These calculated values have been blurred a little, so none is exact.

For a complex of oxygen in an interstitial position and a substitutional oxygen impurity at the nitrogen site in beta-silicon nitride (remark: the host may rearrange around O_i(-2)), the pairing energy for O_N⁺ + Oᵢ²⁻ → (O_N-Oᵢ)⁻ (positive if bound) expected from approximate HSE06 is about 3.4 eV.
With the approximate HSE06 functional, the pairing energy for neutral defects (positive if bound) for a complex of a substitutional carbon impurity at the silicon site and a substitutional carbon impurity at the silicon site in zinc-blende SiGe (F-43m, no. 216, an ordered alloy) (remark: C_Si–C_Si can rearrange into a lower defect; C_Si(0) can rearrange into a lower defect) works out to -0.08 eV.
If you need the Schottky barrier Φ_p for SrSnO₃(010) covered by TiN(100) (remark: this method failed a lab check: a barrier's change between two metals on one substrate), approximate r²SCAN+rVV10 with HSE06 band edges gives 4.21 eV.
For a complex of a vacancy on the oxygen sublattice and a substitutional germanium impurity at the zirconium site in baddeleyite (zirconia), approximate r²SCAN gives the lowest energy found at a separation of 5.02 Å relative to the nearest-neighbor pair (charge state +2) as about 0.6 eV.
In the case of the Ta host with Al solute at T = 800 K, the grain boundary segregation free energy from approximate r²SCAN is -0.8 eV.
What does approximate r²SCAN+rVV10 with HSE06 band edges give for the valence band offset ΔE_v (positive if lower in InAs) of Sc₂S₃(001) on InAs(110)? about -0.79 eV.
The entry for Cu in Ni at 600 K records the approximate r²SCAN solute segregation energy at the strongest trapping site as about -0.10 eV.
Question: For a complex of the nitrogen self-interstitial and a substitutional manganese impurity at the gallium site in gallium nitride, what is the pairing energy for Mn_Ga⁻ + Nᵢ⁰ → (Mn_Ga-Nᵢ)⁻ (positive if bound) in approximate HSE06? Answer: 1.35 eV.
This section concerns a complex of a substitutional aluminum impurity at the germanium site and a substitutional aluminum impurity at the germanium site in quartz-type germanium dioxide (remark: the host may rearrange around Al_Ge–Al_Ge(0)), whose pairing energy for neutral defects (positive if bound) in approximate HSE06 is 0.75 eV.
In the approximate HSE06 description of a complex of a substitutional carbon impurity at the oxygen site and a substitutional aluminum impurity at the indium site in c-indium oxide (remark: the host may rearrange around C_O(+4)), the pairing energy for Al_In⁰ + C_O⁴⁺ → (Al_In-C_O)⁴⁺ (positive if bound) is 0.60 eV.
The approximate r²SCAN result for the lowest energy found at a separation of 3.52 Å relative to the nearest-neighbor pair (charge state -4) of a complex of a substitutional magnesium impurity at the hafnium site and a substitutional carbon impurity at the oxygen site in ferroelectric orthorhombic hafnium oxide is -0.49 eV.
The approximate r²SCAN (VASP, relaxed, spin orbit: False) prediction for the change in n-type Schottky barrier height of the In-on-Si defect in atomic layer 3 (site 2, next to 4 Si atoms) of the Si/amorphous Ti₀.₅₀Si₀.₅₀ junction, sample 5 is about 0.35 eV.
